Surrogate-model predictions

ML-r2SCAN+rVV10 predicts that Pm-3m PrHg(110)/Cmmm Nb5B6(010) has a work per unit area to separate the interface into two free surfaces of 2.9 J/m^2.
ML-r2SCAN+rVV10 gives Pa-3 CuS2(100)/I4/mcm SrS2(112) (remark: this method failed a lab check: work of separation) a work per unit area to separate the interface into two free surfaces of 0.59 J/m^2.
ML-r2SCAN+rVV10 predicts that I4/mmm Gd2BiO2(001)/Fm-3m CaF2(111) (remark: this method failed a lab check: work of separation) has a work per unit area to separate the interface into two free surfaces of 0.87 J/m^2.
ML-r2SCAN+rVV10 gives Pmmn Cu3Sn(001)/Pm-3m ScAl3(110) a work per unit area to separate the interface into two free surfaces of 2.15 J/m^2.
ML-r2SCAN+rVV10 gives F-43m TbNiSb(110) on F-43m BeTe(110) a work per unit area to separate the interface into two free surfaces of 0.95 J/m^2.
ML-r2SCAN+rVV10 gives R-3m YOF(0001)/F-43m SiC(110) a work per unit area to separate the interface into two free surfaces of 1.09 J/m^2.
ML-r2SCAN+rVV10 gives R-3c LaCuO3(01-12)/Cmcm HfGe2(010) a work per unit area to separate the interface into two free surfaces of 7.02 J/m^2.
ML-r2SCAN+rVV10 predicts that Pnma FeB(001) on R3m NiS(11-20) has a work per unit area to separate the interface into two free surfaces of 2.32 J/m^2.